Within ML-r²SCAN, monoclinic O7 Sc2 Si2 (C2/m) is found to have a mh of 3.6 m_e.

Within ML-r²SCAN, trigonal In1 La1 Li2 Se4 (P3₁21) is found to have an ε∞ (r2SCAN) of 5.97.

Within ML-r²SCAN+rVV10, trigonal Bi2 Mn4 Pd1 Rh1 (P3m1) is found to have a predicted bandgap energy of 0.00 eV.

Within ML-HSE, tetragonal O5 Os1 Y2 (I4/m) is found to have a predicted bandgap energy of 1.58 eV.

Within ML-r²SCAN+rVV10 with HSE06 band edges, an Au (111) (Fm3̄m)/LaNbO₄ (110) (C2/c) stack, coincidence cell 3 (remark: this method failed a lab check) is found to have an electron barrier height of 3.48 eV.

Within ML-r²SCAN+rVV10 with HSE06 band edges, monolayer SnO on HfTe2 (remark: this method failed a lab check) is found to have an electron barrier height of 2.63 eV.

Within ML-r²SCAN+rVV10, amorphous Si48B46Al6 oxide (remark: a learned potential made the glass) is found to have a Young's modulus (Y) of 43.2 GPa.

Within ML-r²SCAN+rVV10, I4/mcm Ta2Si(112) on I-42m V3S(101) (remark: this method failed a lab check) is found to have a work of separation of 4.32 J/m².

Lu₂Ti₂O₇ (100) (Fd3̄m) on an Ag₂SiS₃ (001) (P2₁/c) substrate was studied in ML-r²SCAN+rVV10 with HSE06 band edges, where its valence band offset ΔEv (positive if lower in Ag₂SiS₃) equals -1.47 eV.

Within ML-r²SCAN, tetragonal Ga3 N3 Rh4 Ru1 Si1 (I4/mmm) is found to have an intraband plasma frequency of 4.06 eV.

MgTe (101̄0) (P6₃mc) on a SrTiO₃ (100) (Pm3̄m) substrate, coincidence cell 2 was studied in ML-r²SCAN+rVV10 with HSE06 band edges, where its valence band offset ΔEv (positive if lower in SrTiO₃) equals 2.56 eV.

Within ML-r²SCAN, the (100) orthorhombic B4 O7 Pb1 surface (Pmn2₁) (from the bulk band edges) is found to have a valence band maximum below the vacuum level of 5.61 eV.